Calculated results with some random noise added

crystal & space group & case & method & remark & result \\
\hline
hexagonal La2O3 & P-3m1 & one Al atom in place of a host La atom in the first coordination shell of F at a site normally held by O & approximate HSE06 & a level of Al_La–F_O(-1) may be missing & transition level below conduction band (0/-1) -0.17 eV \\
bulk hexagonal BN & - & N monovacancy with a single H interstitial as its nearest neighbour & approximate HSE06 & - & transition level below conduction band (+2/0) 4.08 eV \\
HfSiO4 & I41/amd & phosphorus in place of one silicon atom & approximate HSE06 & some electrons of P_Si(-3) may be the host's own; some electrons of P_Si(-5) may be the host's own; P_Si(-5) may not be converged & -3/-5 thermodynamic level below the CBM 0.49 eV \\
m-HfO2 & - & Ba at a Hf site paired with F substituting for O & approximate HSE06 & the host may rearrange around Ba_Hf–F_O(+2); a lower state of Ba_Hf–F_O(+2) may be missing; the host may rearrange around Ba_Hf–F_O(+1) & transition level below conduction band (+2/+1) 4.88 eV \\